crystal; space group; system; theory; surface energy [J/m²]
Sc2TiO5; C2/m; (001) surface; ML-DFT (PBEsol); 0.83